S₀.₇₅Ge₀.₂₅ glass; an ML model of a learned potential; density: 2.3 g/cm³
Zr₀.₅Al₀.₂₇La₀.₂₃O₁.₇₅ glass; ML-r2SCAN meta-GGA (remark: a learned potential made the glass); static dielectric constant: 20
TlBa2SbO6 (I4/m); ML-r2SCAN meta-GGA; mean electron mass: 0.21 electron masses
TiTaNiRu (P4mm); ML-r2SCAN meta-GGA; plasma frequency: 3.9 eV